a strontium fluoride (111)/Cd2GeAs4(100) junction was studied in ML-r²SCAN+rVV10 (remark: this method failed a lab check), where its work of separation W_sep equals 0.32 J m-2.
Within ML-r²SCAN+rVV10 on a learned potential's paths, migration of the gallium vacancy in gallium phosphide (F-43m, cubic) (ion charge: 3, path: the easiest) is found to have a migration barrier E_m of 1.97 eV.
Within ML-r²SCAN+rVV10 with HSE06 band edges, a thorium monophosphide (100)/Sr3BiN(110) stack (remark: this method failed a lab check) is found to have an n-type SBH of 0.50 eV.
Within ML-r²SCAN+U, Pb2CuSrF8 (P-1, triclinic) is found to have an effective mass of holes of 10.0 m₀.